Output of a DFT surrogate for known or invented materials (not calculations).

ML-DFT (r2SCAN) gives LaNiSn₂ (P4/nmm, tetragonal) a spectral reflectance R(λ) at 633 nm of 48.9 %. ML-DFT (r2SCAN) gives HfNiIrGa (Pmna) a spectral reflectance R(λ) at 633 nm of 52.9 %. ML-r2SCAN+rVV10 predicts that Sc₅Y₄Se (Fd3̄m, cubic) has a spectral reflectance R(λ) at 633 nm of 51.0 %. ML-DFT (r2SCAN) gives Zr2TaIr5Si2 (P4/mbm) a spectral reflectance R(λ) at 633 nm of 48.8 %. ML-DFT (r2SCAN) predicts that Sr₃LaZn₄ (C2/m, monoclinic) has a spectral reflectance R(λ) at 633 nm of 64.4 %. ML-DFT (r2SCAN) gives Ti3Mn5N4 (P1) a spectral reflectance R(λ) at 633 nm of 51.0 %. ML-DFT (r2SCAN) predicts that Hf₂₄Mn₆Al₂CN₂₇ (P4/mmm, tetragonal) has a spectral reflectance R(λ) at 633 nm of 56.3 %. ML-DFT (r2SCAN) predicts that Y₈Si₃AsS₄ (R3̄m, rhombohedral) has a spectral reflectance R(λ) at 633 nm of 35.8 %. ML-DFT (r2SCAN) gives Zr₃Sc₆Al₅Ag (P3̄m1, trigonal) a spectral reflectance R(λ) at 633 nm of 53.9 %. ML-DFT (r2SCAN) gives Nd₂Ti₁₇ (R3̄m, rhombohedral) a spectral reflectance R(λ) at 633 nm of 59.0 %. ML-r2SCAN+rVV10 predicts that SrCa₂P (R3̄m, rhombohedral) has a spectral reflectance R(λ) at 633 nm of 32.2 %. ML-DFT (r2SCAN) predicts that Ba₆PdZn₅ (Cmmm, orthorhombic) has a spectral reflectance R(λ) at 633 nm of 47.2 %.